Compound  Theory  Remark  Formation energy per atom (ΔEf) [eV/atom]
amorphous Te-S-Ge (22 at.% S and 19 at.% Ge, balance Te)  ML-r2SCAN+D3  a learned potential made the glass  0.0
amorphous Se-As-Ge-Te (34 at.% As, 15 at.% Ge and 15 at.% Te, balance Se)  ML-r2SCAN+D3  a learned potential made the glass  0.0
amorphous Sb31As6Se63  ML-r2SCAN+D3  a learned potential made the glass  -0.1
amorphous SiTiON (22.5 at.% Si, 14.4 at.% Ti, 41.6 at.% O and 21.5 at.% N)  ML-r²SCAN  a learned potential made the glass  -2.2
amorphous MgSiScON (24.9 at.% Mg, 16.3 at.% Si, 4.1 at.% Sc, 36.6 at.% O and 18 at.% N)  ML-r²SCAN  a learned potential made the glass  -2.3
amorphous Te22Sb18S60  ML-r2SCAN+D3  a learned potential made the glass  0.0
amorphous SiTaSrON (17.9 at.% Si, 9.3 at.% Ta, 8.6 at.% Sr, 57.9 at.% O and 6.4 at.% N)  ML-r²SCAN  a learned potential made the glass  -2.8
amorphous Ti-doped SiO₂ (17 cation % Ti)  ML-r²SCAN  a learned potential made the glass  -2.9